| Compound | Symmetry | Method | Minimum plasma frequency [eV] |
|---|---|---|---|
| hexagonal Y₂LiAuSi₂ (yttrium lithium gold silicide) | P6̄m2, hexagonal | ML-DFT-r2SCAN | 1.91 |
| monoclinic intermetallic Zr₃Ni₄Ag₂ | C2/m, monoclinic | ML-DFT-r2SCAN | 2.53 |
| Pd6Pt3Ga | P21/m | ML-DFT-r2SCAN | 3.15 |
| tetragonal Hf₂Ni₃AgGe₄ (hafnium nickel silver germanide) | P4̄m2, tetragonal | ML-DFT-r2SCAN | 2.91 |
| ScTi4Se8 | R-3m | ML-DFT-r2SCAN | 1.18 |
| hexagonal In₃Pt₄Ge₂ (indium platinum germanide) | P6̄2m, hexagonal | ML-DFT-r2SCAN | 4.22 |
| PtTh4 | P4/nbm | ML-DFT-r2SCAN | 3.39 |
| Ca2Zn4InAl3 | P-4m2 | ML-DFT-r2SCAN | 5.58 |
| orthorhombic NiMo₂C₄ (nickel molybdenum carbide) | Immm, orthorhombic | ML-DFT-r2SCAN | 2.69 |
| orthorhombic intermetallic ScAuSn₃ | Pbcm, orthorhombic | ML-DFT-r2SCAN | 2.72 |
| LaFe6In6 | Immm | ML-DFT-r2SCAN | 2.64 |
| Fe5Ga2Si | C2/m | ML-DFT-r2SCAN | 4.03 |
| SrMg3In2 | P63/mmc | ML-DFT-r2SCAN | 3.57 |
| tetragonal intermetallic CaAuSn₃ | I4mm, tetragonal | ML-DFT-r2SCAN | 2.34 |
| orthorhombic ordered Cr₂Te₁.₅Se₁.₅ | Fmmm, orthorhombic | ML-DFT-r2SCAN | 1.08 |
| trigonal intermetallic MgRhSn₃ | P3̄, trigonal | ML-DFT-r2SCAN | 3.30 |